Machine-learning estimates, not calculations

Task: estimate the estimated r²SCAN+rVV10 result for a SrSn₂As₂(0001)/AuSn(101̄0) stack.
Answer: work of separation (WoS) 0.71 J m⁻²

Task: estimate the estimated r²SCAN+rVV10 result for R-3m PtCoO2(01-12) on P42/mnm ZnF2(100) (remark: this method failed a lab check: work of separation).
Answer: work of separation (WoS) 0.94 J m⁻²

Q: What does estimated r²SCAN+rVV10 give for a DyH₂(111)/4H SiC(0001)A stack (remark: this method failed a lab check: work of separation)?
A: The work of separation (WoS) is 3.15 J m⁻².

Q: What does estimated r²SCAN+rVV10 give for Pm-3m SrTl(111) on Cmcm Fe3Al2Si4(010)?
A: The work of separation (WoS) is 1.93 J m⁻².